Surrogate-model predictions

Q: What does surrogate r2SCAN meta-GGA give for Fe diffusing interstitially in YOF (space group No. 166) (rhombohedral, net charge 0)?
A: The migration barrier is 1.51 eV.

Task: estimate the ML-estimated HSE06 hybrid DFT result for the Ga-Ge pair (Gaᵢ–Ge_Ga) in gallium nitride (GaN) (remark: shallow levels aren't counted).
Answer: (4+/2+) thermodynamic transition level above the valence band edge 1.35 eV

Task: estimate the ML-predicted HSE06 hybrid DFT result for interstitial Ge next to interstitial vanadium (V, which isn't a vacancy) in diamond-cubic Ge (space group Fd-3m).
Answer: complex binding energy (positive = bound) for Geᵢ⁰ + vanadiumᵢ⁰ -> (Geᵢ-vanadiumᵢ)⁰ 1.45 eV

Q: What does ML-predicted HSE06 hybrid DFT give for the Li-Cu pair (Liᵢ–Cuᵢ) in gallium phosphide (GaP) (remark: shallow levels aren't counted)?
A: The (2+/0) thermodynamic transition level above the valence band edge is 1.47 eV.

Task: estimate the ML-estimated HSE06 hybrid DFT result for the Ni–vacancy pair moving on the Al sublattice in aluminum oxide (Al₂O₃) (space group No. 167) (corundum, net charge 0).
Answer: migration barrier 2.8 eV

Q: What does ML-predicted HSE06 hybrid DFT give for Ag on Si's site next to Zn on Si's site in β-Si3N4 (space group P63/m)?
A: The complex binding energy (positive = bound) for Ag_Si⁺ + Zn_Si⁰ -> (Ag_Si-Zn_Si)⁺ is 0.75 eV.

Q: What does ML-predicted HSE06 hybrid DFT give for the Cl-Si pair (Clᵢ–Si_O) in hexagonal La₂O₃ (remark: shallow levels aren't counted)?
A: The (7+/5+) thermodynamic transition level above the valence band edge is 1.59 eV.

Q: What does estimated HSE06 hybrid DFT give for Fe on Al's site next to Sc on Al's site in wurtzite AlN (space group P63mc)?
A: The complex binding energy (positive = bound) for Fe_Al⁰ + Sc_Al⁰ -> (Fe_Al-Sc_Al)⁰ is 0.05 eV.

Q: What does ML-HSE06 hybrid DFT give for K on Si's site next to interstitial N in diamond cubic Si (space group Fd-3m)?
A: The complex binding energy (positive = bound) for n-type limit, E_F = E_c is 1.27 eV.

Q: What does surrogate HSE06 hybrid DFT give for the F-Re pair (Fᵢ–Re_Hf) in baddeleyite-type HfO₂?
A: The complex binding energy (positive = bound) for Re_Hf⁰ + Fᵢ⁻ -> (Re_Hf-Fᵢ)⁻ is 0.12 eV.

Q: What does estimated HSE06 hybrid DFT give for the O-N pair (O_C–N_C) in cubic diamond (C)?
A: The complex binding energy (positive = bound) for p-type limit, E_F = E_v is 0.1 eV.

Task: estimate the estimated HSE06 hybrid DFT result for the Y-C pair (Y_B–C_N) in h-BN (space group No. 194).
Answer: complex binding energy (positive = bound) for neutral pair from neutral constituents 0.74 eV

Q: What does ML-predicted r2SCAN meta-GGA give for Ge diffusing interstitially in yttrium fluoride (YF₃) (space group No. 62) (orthorhombic, net charge +4)?
A: The migration barrier is 2.04 eV.

Q: What does estimated HSE06 hybrid DFT give for the Sn-Pt pair (Sn_C–Pt_C) in 4H-SiC (remark: shallow levels aren't counted)?
A: The (2+/+) thermodynamic transition level below the conduction band edge is 2.31 eV.

Q: What does estimated HSE06 hybrid DFT give for the O-P pair (Oᵢ–P_Y) in C-type Y₂O₃ (remark: shallow levels aren't counted)?
A: The (2+/0) thermodynamic transition level below the conduction band edge is 4.23 eV.

Q: What does ML-HSE06 hybrid DFT give for a defect pair of vanadium at an interstitial site and F substituting for O in hexagonal GeO₂ (remark: shallow levels aren't counted)?
A: The (2+/+) thermodynamic transition level above the valence band edge is 2.49 eV.

Task: estimate the ML-estimated HSE06 hybrid DFT result for Mg on Sn's site next to Sc on Sn's site in rutile SnO2 (space group P42/mnm).
Answer: complex binding energy (positive = bound) for Mg_Sn⁰ + Sc_Sn⁰ -> (Mg_Sn-Sc_Sn)⁰ 1.23 eV

Task: estimate the estimated HSE06 hybrid DFT result for As on Se's site next to Ti on W's site in 2H-WSe2 (space group P63/mmc) (remark: shallow levels aren't counted).
Answer: (2-/3-) thermodynamic transition level above the valence band edge 1.33 eV

Q: What does estimated HSE06 hybrid DFT give for the Te-Si pair (Te_O–Si_Ga) in beta-Ga₂O₃ (space group No. 12)?
A: The complex binding energy (positive = bound) for Si_Ga⁺ + Te_O⁴⁺ + 2 h⁺ -> (Si_Ga-Te_O)⁷⁺ is -1.31 eV.

Task: estimate the ML-predicted HSE06 hybrid DFT result for Be on In's site next to interstitial K in bixbyite In2O3 (space group Ia-3) (remark: shallow levels aren't counted).
Answer: (+/0) thermodynamic transition level above the valence band edge 0.81 eV

Q: What does ML-r2SCAN meta-GGA give for the Ni–vacancy pair moving on the C sublattice in tantalum carbide (TaC) (space group No. 225) (rock-salt)?
A: The migration barrier is 4.03 eV.

Task: estimate the estimated HSE06 hybrid DFT result for the Mn-Zr pair (Mnᵢ–Zr_Ti) in rutile TiO₂ (space group No. 136).
Answer: complex binding energy (positive = bound) for Zr_Ti⁰ + Mnᵢ⁺ -> (Zr_Ti-Mnᵢ)⁺ 0.04 eV

Q: What does ML-HSE06 hybrid DFT give for the Mn-vacancy pair (Mnᵢ–V_O) in monoclinic ZrO₂ (space group No. 14) (remark: shallow levels aren't counted)?
A: The (5+/4+) thermodynamic transition level above the valence band edge is 1.55 eV.

Task: estimate the ML-HSE06 hybrid DFT result for B on Si's site next to Y on Si's site in zinc-blende SiGe (space group F-43m) (an ordered alloy).
Answer: complex binding energy (positive = bound) for E_F = E_v + E_g/2 -0.01 eV

Task: estimate the ML-estimated HSE06 hybrid DFT result for Lu on Mg's site next to interstitial vanadium (V, which isn't a vacancy) in MgO (space group Fm-3m) (remark: shallow levels aren't counted).
Answer: (0/-) thermodynamic transition level above the valence band edge 6.28 eV

Q: What does estimated HSE06 hybrid DFT give for C on O's site next to Nb on Si's site in alpha-quartz SiO2 (space group P3221) (remark: shallow levels aren't counted)?
A: The (4+/3+) thermodynamic transition level above the valence band edge is 0.08 eV.

Task: estimate the ML-HSE06 hybrid DFT result for the C-Si pair (Cᵢ–Si_Al) in rhombohedral perovskite LaAlO₃.
Answer: complex binding energy (positive = bound) for neutral pair from neutral constituents 1.98 eV

Task: estimate the ML-predicted HSE06 hybrid DFT result for the Ni-As pair (Ni_Sc–As_Sc) in cubic Sc₂O₃ (remark: shallow levels aren't counted).
Answer: (4-/5-) thermodynamic transition level above the valence band edge 5.59 eV

Q: What does ML-estimated HSE06 hybrid DFT give for the N-Ge pair (Nᵢ–Ge_Zn) in zinc-blende ZnS (space group No. 216)?
A: The complex binding energy (positive = bound) for neutral pair from neutral constituents is 1.22 eV.

Task: estimate the ML-estimated r2SCAN meta-GGA result for Zr migration by the vacancy mechanism in Pt (space group Fm-3m) (fcc, on Pt's site, paired with a vacancy of Pt).
Answer: migration barrier 1.42 eV

Q: What does estimated HSE06 hybrid DFT give for the Re-Mg pair (Re_Zr–Mg_Hf) in hafnium zirconium oxide (HfZrO₄) (space group No. 7) (ordered alloy) (remark: shallow levels aren't counted)?
A: The (-/2-) thermodynamic transition level above the valence band edge is 3.97 eV.

Q: What does estimated r2SCAN meta-GGA give for Ge migration by the interstitial mechanism in CdTe (space group F-43m) (zinc-blende, charge 0)?
A: The migration barrier is 0.56 eV.